| Formula | Symmetry | Case | Functional | Remark | Result |
|---|---|---|---|---|---|
| MgZnSe2 | C2/m | - | ML-r2SCAN+rVV10 | - | electron band mass 0.228 m_0 |
| In₆TeO₁₂ | R-3, #148 | neutral tellurium vacancy defect, Te-rich regime | ML-DFT (r2SCAN) | - | E_form 10.93 eV |
| Cs₂VO(SO₄)₂ | P-3, #147 | - | ML-r2SCAN+U and HSE06 | - | electronic part of the relative permittivity (εel) 2.49 |
| SrBeSi | P6₃/mmc, #194 | - | ML-DFT (r2SCAN) | - | electron-phonon resistivity at 300 K 63 μΩ-cm |
| SrGeSiS₄ | P-1, #2 | - | ML-r2SCAN+rVV10 | without LO-TO splitting | maximum zone-center phonon frequency (no LO-TO splitting) 579 cm⁻¹ |
| SrCuPu₂N₄ | Cmcm, #63 | - | ML-DFT (r2SCAN) | - | ħω_p 1.21 eV |
| monolayer h-BN on Re(0001) | - | - | ML-r2SCAN+rVV10 | - | unrelaxed W_sep 0.89 J/m^2 |
| Ba₂Li₄Mn₃ReO₁₁ | C2, #5 | - | ML-DFT (r2SCAN) | - | E_form -2.30 eV/atom |
| cubic KCl(100)/tetragonal BaHfN₂(001) | - | - | ML-r2SCAN+rVV10 | this method failed a lab check | work of separation (WoS) 0.40 J/m^2 |
| non-crystalline SiYTaON (27.7 at.% Si, 6.4 at.% Y, 3.4 at.% Ta, 40.6 at.% O and 21.9 at.% N) | - | - | an ML model of a learned potential | - | ρ_mass 3.68 g/cm^3 |
| ML phosphorene supported on 1T-TaSe₂ | - | - | ML-r2SCAN+rVV10 with HSE06 band edges | this method failed a lab check | barrier height ΦBn 1.11 eV |
| Er₅Ga₃–AlN(10-10) interface | - | - | ML-r2SCAN with HSE06 band edges | this method failed a lab check; 4f levels left out | barrier height ΦBn 2.34 eV |
| PdAl₆Si₂ | P-6m2, #187 | - | ML-DFT (r2SCAN) | - | predicted electronic band gap 0.00 eV |
| Si0.6875Ge0.3125/Al0.375Ga0.625As on Ge(110) | - | - | ML-HSE06+SOC | this method failed a lab check | valence band offset of Si₀.₆₈₇₅Ge₀.₃₁₂₅ with respect to Al₀.₃₇₅Ga₀.₆₂₅As 0.35 eV |
| rhombohedral YOF(0001)/SiO₂(100) (P4₁2₁2) | - | - | ML-r2SCAN+rVV10 | this method failed a lab check | work of separation (WoS) 1.91 J/m^2 |
| AuSb₂–ZnO(0001) interface | - | - | ML-DFT (r2SCAN) | - | interfacial energy 1.11 J/m^2 |
| Mn₈V₄Si₃Bi | P4/nmm, #129 | - | ML-DFT (r2SCAN) | - | predicted electronic band gap 0.00 eV |
| SrAg₂In | Fm-3m, #225 | neutral strontium vacancy defect, Sr-rich regime | ML-DFT (r2SCAN) | - | E_form 1.26 eV |
| In₃₁PN₃₂ | Imm2, #44 | - | ML-DD-RSH-CAM with spin-orbit coupling | - | predicted electronic band gap 0.52 eV |
| (210) PrAl₂In₄PdRu₄ surface | P4₂/n, #86 | - | ML-DFT (r2SCAN) | - | surface energy per unit area 1.46 J/m^2 |
| (001) H₂SnO₃ surface | C2/c, #15 | from the bulk band edges | ML-DFT (r2SCAN) | - | VBM depth below vacuum 7.76 eV |
| RbAgIn₂Te₄ | C2/c, #15 | rubidium vacancy defect | ML-hybrid DFT (HSE06) | further charges may be stable | (+1/0) level relative to the valence band maximum 0.01 eV |
| non-crystalline ZrON (36.8 at.% Zr, 42.3 at.% O and 20.9 at.% N) | - | - | ML-r2SCAN+rVV10 | a learned potential made the glass | mass density ρm 5.58 g/cm^3 |
| La5AlSi2O13 | Pm | - | ML-hybrid DFT (HSE06) | - | predicted electronic band gap 6.08 eV |